Estimates, from a fitted model

compound | ML-estimated refractive index
Pmmn N2Ag4O3 2.4
NaDy(TeO4)2 1.9
potassium gallium arsenide (K3Ga2As3) 2.9
Rb3Mn0.85K0.15F7 1.5
Rb2ZnGeO4 1.7
Si0.8C0.2O2 1.5
Rb2CuH4Br4O2 1.7
K6S2IBrO8 1.5